Machine-learning estimates, not calculations

| Compound | System | Method | Result |
|---|---|---|---|
| 4H-SiC | vacancy-assisted diffusion of substitutional hafnium on carbon sites, q=-2 | estimated DFT (r2SCAN) | migration barrier 4.03 eV |
| baddeleyite-type HfO2 | substitutional fluorine on the oxygen site neighboring substitutional niobium on the hafnium site (F(O)–Nb(Hf)) | estimated hybrid DFT (HSE06) | Eb (energy cost of separating the pair) for F(O)^-1 + Nb(Hf)^-1 → (F(O)-Nb(Hf))^-2 0.27 eV |